ML-DFT-r2SCAN gives La2MgTiO6 (lanthanum magnesium titanate) (R-3, rhombohedral) (temperature: 300) an isotopically pure average lattice thermal conductivity at 300 K (r2SCAN, BTE) of 2.62 W/m-K.

ML-DFT-r2SCAN gives CsBS6 (Pmn21, orthorhombic) (at a temperature of 300 K) a lattice thermal conductivity κ_pure of isotopically pure material of 0.63 W/m-K.